Machine-learning estimates, not calculations

When Zr₃Te(100) (I-4) on HfSiS(001) (P4/nmm) is calculated with ML-estimated r2SCAN+rVV10, the work of separation is 1.61 J/m².
When Fm-3m TaC(100) on Pm-3m Na3OCl(110) is calculated with ML-estimated r2SCAN+rVV10 (remark: this method failed a lab check: work of separation), the work of separation is 0.52 J/m².
When titanium cobalt antimonide (110) (F-43m) on germanium dioxide (110) (P4₂/mnm) is calculated with ML-estimated r2SCAN+rVV10, the work of separation is 1.43 J/m².
When bismuth triiodide (01-12) (R-3) on Cu₂CdSnTe₄(101) (I-42m) is calculated with ML-estimated r2SCAN+rVV10, the work of separation is 0.32 J/m².
We ran ML-estimated r2SCAN+rVV10 on a film of antimony(0001) on titanium monosilicide (110) (remark: this method has passed no lab check, and failed one on pairs that react) and found that its work of separation is 0.94 J/m².
When niobium disilicide (0001) (P6₂22) on ScPd₃(100) (Pm-3m) is calculated with ML-estimated r2SCAN+rVV10, the work of separation is 3.83 J/m².
We ran ML-estimated r2SCAN+rVV10 on cobalt(111) (Fm-3m) on YGe(001) (Cmcm) and found that its work of separation is 2.62 J/m².
When dititanium carbide (111) (Fd-3m) on aluminum(111) (Fm-3m) is calculated with ML-estimated r2SCAN+rVV10, the work of separation is 3.71 J/m².
We ran ML-estimated r2SCAN+rVV10 on P6/mmm SrAg5(10-10) on Pmmn Cu3Sn(100) and found that its work of separation is 1.85 J/m².
We ran ML-estimated r2SCAN+rVV10 on NbIr₃(111) (Pm-3m) on molybdenum ditelluride (0001) (P6₃/mmc) (remark: this method failed a lab check: work of separation) and found that its work of separation is 1.46 J/m².
We ran ML-estimated r2SCAN+rVV10 on Imm2 Cu2SnTe3(010) on P63/mmc Ti(0001) and found that its work of separation is 2.35 J/m².
When Pm-3m CuAu3(100) on P6/mmm YGa2(10-11) is calculated with ML-estimated r2SCAN+rVV10, the work of separation is 2.77 J/m².
We ran ML-estimated r2SCAN+rVV10 on cesium hexachlorostannate (111) (Fm-3m) on Cu₂CdSiS₄(010) (Pmn2₁) and found that its work of separation is 0.26 J/m².
When I4/mmm Y2BiO2(101) on P63/mmc Ti2GaN(0001) is calculated with ML-estimated r2SCAN+rVV10, the work of separation is 2.33 J/m².
When platinum(II) sulfide (112) (P4₂/mmc) on ditellurium pentoxide (100) (P2₁) is calculated with ML-estimated r2SCAN+rVV10, the work of separation is 1.45 J/m².
We ran ML-estimated r2SCAN+rVV10 on zinc(0001) (P6₃/mmc) on LiC(101) (Immm) (remark: this method failed a lab check: work of separation) and found that its work of separation is 0.45 J/m².
We ran ML-estimated r2SCAN+rVV10 on tantalum triselenide (001) (P2₁/m) on PtSb(10-11) (P6₃/mmc) and found that its work of separation is 1.01 J/m².
When zirconium(10-11) (P6₃/mmc) on lead sulfide (110) (Fm-3m) is calculated with ML-estimated r2SCAN+rVV10 (remark: this method failed a lab check: work of separation), the work of separation is 2.52 J/m².
We ran ML-estimated r2SCAN+rVV10 on neodymium(0001) (P6₃/mmc) on molybdenum(110) (Im-3m) and found that its work of separation is 3.27 J/m².
We ran ML-estimated r2SCAN+rVV10 on lanthanum monotelluride (100) (Fm-3m) on trinickel phosphide (110) (I-4) and found that its work of separation is 1.9 J/m².
We ran ML-estimated r2SCAN+rVV10 on SrCuAs(10-10) (P6₃/mmc) on strontium selenide (100) (Fm-3m) and found that its work of separation is 0.73 J/m².
When cadmium selenide (111)A (F-43m) on magnesium germanide (111) (Fm-3m) is calculated with ML-estimated r2SCAN+rVV10, the work of separation is 1.13 J/m².
When Nb₃Au(100) (Pm-3n) on CuAu(001) (P4/mmm) is calculated with ML-estimated r2SCAN+rVV10, the work of separation is 4.3 J/m².
We ran ML-estimated r2SCAN+rVV10 on cobalt(II,III) oxide (100) (Fd-3m) on hafnium oxide (001) (P4₂/nmc) and found that its work of separation is 1.82 J/m².